Surrogate-model predictions

zinc-blende GaAs in F-43m, W on Ga's site next to a vacancy of As by ML-HSE (remark: shallow levels aren't counted) => charge-state transition level (+2/+1) referenced to the VBM 0.51 eV
cubic Sc2O3 in Ia-3, interstitial Fe next to interstitial N by ML-estimated HSE (remark: shallow levels aren't counted) => charge-state transition level (+1/0) referenced to the VBM 3.07 eV
gallium monophosphide (GaP), $\mathrm{Be_{i}}$–$\mathrm{Cl_{i}}$ by ML-estimated HSE (remark: shallow levels aren't counted) => charge-state transition level (+3/+1) referenced to the VBM 0.27 eV
zinc-blende ZnSe in F-43m, Br on Se's site next to interstitial Li by estimated HSE (remark: shallow levels aren't counted) => charge-state transition level (+2/0) referenced to the VBM 2.33 eV
cubic Y2O3 in Ia-3, F on O's site next to Sr on Y's site by ML-HSE (remark: shallow levels aren't counted) => charge-state transition level (-1/-2) referenced to the VBM 5.48 eV
ferroelectric orthorhombic hafnium dioxide, $\mathrm{Cu_{i}}$–$\mathrm{Li_{i}}$ by estimated HSE (remark: shallow levels aren't counted) => charge-state transition level (+3/+2) referenced to the VBM 2.06 eV
indium gallium zinc oxide (InGaZnO$_4$) in P2/m, $\mathrm{O_{In}}$–$\mathrm{V_{In}}$, ordered alloy by estimated HSE (remark: shallow levels aren't counted) => charge-state transition level (+1/0) referenced to the VBM 0.95 eV
indium monophosphide (InP), $\mathrm{C_{P}}$–$\mathrm{Ga_{P}}$ by ML-estimated HSE (remark: shallow levels aren't counted) => charge-state transition level (+1/0) referenced to the VBM 0.36 eV
HfSiO4 in I41/amd, Si on Hf's site next to interstitial Cl by ML-predicted HSE (remark: shallow levels aren't counted) => charge-state transition level (+1/0) referenced to the VBM 3.37 eV
h-boron nitride in P6$_3$/mmc, $\mathrm{B_{N}}$–$\mathrm{Li_{i}}$ by surrogate HSE (remark: shallow levels aren't counted) => charge-state transition level (0/-1) referenced to the VBM 3.08 eV
beta-trisilicon tetranitride, $\mathrm{P_{Si}}$–$\mathrm{Re_{Si}}$ by ML-predicted HSE (remark: shallow levels aren't counted) => charge-state transition level (0/-1) referenced to the VBM 3.92 eV
beta-Ga2O3 in C2/m, Ca on Ga's site next to Si on O's site by surrogate HSE (remark: shallow levels aren't counted) => charge-state transition level (+3/+1) referenced to the VBM 2.51 eV
gallium mononitride (GaN), $\mathrm{Te_{N}}$–$\mathrm{Be_{i}}$ by estimated HSE (remark: shallow levels aren't counted) => charge-state transition level (+3/+1) referenced to the VBM 2.82 eV
2H-molybdenum(IV) sulfide, $\mathrm{Ge_{Mo}}$–$\mathrm{Si_{Mo}}$ by estimated HSE (remark: shallow levels aren't counted) => charge-state transition level (0/-1) referenced to the VBM 0.11 eV
magnesium monoxide (MgO), $\mathrm{Ga_{O}}$–$\mathrm{I_{O}}$ by estimated HSE (remark: shallow levels aren't counted) => charge-state transition level (+6/+4) referenced to the VBM 0.94 eV
2H-WSe2 in P63/mmc, P on Se's site next to interstitial F by ML-predicted HSE (remark: shallow levels aren't counted) => charge-state transition level (0/-1) referenced to the VBM 0.18 eV